Predictions of a model fitted to DFT for materials that may not exist (not first-principles results).

We ran ML-DFT-r2SCAN on Ti8GaAs7P8Se48 [R3] and found that its CBM effective mass is 2.8 m0.
We ran ML-DFT-HSE06 on a (112̄0) slab of AgZnInF₆ [P3̄1c] (from the bulk band edges) and found that its ionization potential is 7.99 eV.
We ran ML-r²SCAN+rVV10 on amorphous Al₀.₆Y₀.₂₁Si₀.₁₉O₁.₅₉₅ (remark: a learned potential made the glass) and found that its mass per unit volume is 3.48 g/cm³.
We ran ML-DFT-r2SCAN on a (011) slab of GaGePd₂Pt₂Rh₂ [P2/m] and found that its workfunction is 4.83 eV.
When AcNp₃Zn₇Rh₉ [C2/m] is calculated with ML-DFT-r2SCAN, the shear modulus of elasticity is 45.1 GPa.
We ran ML-DFT-r2SCAN on amorphous W80B11Ni9 (remark: a learned potential made the glass) and found that its mass per unit volume is 16.65 g/cm³.
When the PbHfO₃/PbZrO₃ interface grown on BaSnO₃(001) is calculated with an ML model of a dielectric-dependent hybrid+SOC (remark: this method failed a lab check), the ΔE_v (PbHfO₃ relative to PbZrO₃) is 0.00 eV.
When Zn0.4375Cd0.5625Se/GaSb on AlAs0.6875Sb0.3125(001) is calculated with ML-HSE06+SOC (remark: this method failed a lab check), the ΔE_c (GaSb relative to Zn₀.₄₃₇₅Cd₀.₅₆₂₅Se) is 0.64 eV.
When a film of MoBe on HfO₂ is calculated with ML-DFT-r2SCAN (remark: a learned potential made the glass), the work of separation W_sep without relaxation is 2.98 J/m².
We ran ML-r²SCAN+U on Mn₂F₇ [C2/m] and found that its hole effective mass m_p* is 3.17 m0.
When a (121) slab of MgCoNi [Imma] is calculated with ML-DFT-r2SCAN, the workfunction is 4.06 eV.
We ran ML-r²SCAN with HSE06's shift on amorphous Al₀.₄₂Si₀.₃₄Sr₀.₂₄O₁.₅₅ (remark: a learned potential made the glass; this method failed a lab check) and found that its estimated Tauc-plot optical bandgap is 6.03 eV.
When orthorhombic Ca₃GeO(121)/tetragonal TmOI(001) is calculated with ML-r²SCAN+rVV10 with HSE06 band edges (remark: 4f levels left out), the ΔE_v (Ca₃GeO relative to TmOI) is 3.87 eV.
When Na₃I [I4̄] is calculated with ML-DFT-r2SCAN, the direction-averaged coefficient of linear thermal expansion (CLTE) at 300 K is 39.0 ×10⁻⁶ K⁻¹.
When the ZnₓCd₁₋ₓSe (x = 0.1875)/InAs₁₋ₓPₓ (x = 0.625) interface grown on GaSb(110) is calculated with ML-HSE06+SOC (remark: this method failed a lab check), the ΔE_v (Zn₀.₁₈₇₅Cd₀.₈₁₂₅Se relative to InAs₀.₃₇₅P₀.₆₂₅) is -0.63 eV.
We ran ML-r²SCAN+rVV10 on YNpSc2U2Te8 [C2/m] and found that its Drude plasma energy ħΩ_p is 1.05 eV.
When a (101̄1) slab of Zn₂Pd₃SbO₈ [C2/m] is calculated with ML-DFT-r2SCAN, the workfunction is 4.98 eV.
We ran ML-DFT-r2SCAN on amorphous Fe74B12Al9Hf5 (remark: a learned potential made the glass; the modulus is about 15% above a fully relaxed glass's) and found that its Young's modulus of elasticity is 148 GPa.
When Im-3m Nb(110) on Cmcm InVO4(010) is calculated with ML-r²SCAN+rVV10 (remark: this method failed a lab check), the separation work is 3.03 J/m².
We ran ML-r²SCAN+rVV10 on PoI₃ [C2/m] and found that its hole effective mass m_p* is 1.32 m0.
We ran ML-DFT-r2SCAN on CaHf₂SiSb₂As [P4mm] and found that its Drude plasma energy ħΩ_p is 3.83 eV.
When Ta₆NbSn [I4/mmm] is calculated with ML-DFT-r2SCAN, the B_0 is 191 GPa.
We ran ML-DFT-r2SCAN on TiV₂N [C2/m] and found that its Drude plasma frequency calculated with r2SCAN is 3.30 eV.
When KLiBeTe2 [I-4m2] is calculated with ML-r²SCAN+rVV10, the shear modulus of elasticity is 16.8 GPa.